Within ML-r2SCAN+U, MnSO3 in R-3c, No. 167 (at T = 300 K) is found to have a κ_lat without phonon-isotope scattering of 3.0 W/m-K.
RaCu2SnBi2S6 in Imm2 (at 300 K) was studied in ML-r²SCAN, where its κ_lat without phonon-isotope scattering equals 0.7 W/m-K.
Within ML-r2SCAN+rVV10, K2ScPuTe4 in P2/m (at 300 K) is found to have a κ_lat without phonon-isotope scattering of 2.2 W/m-K.
Within ML-r²SCAN, AgDyS2 in R-3m, No. 166 (at T = 300 K) is found to have a κ_lat without phonon-isotope scattering of 1.5 W/m-K.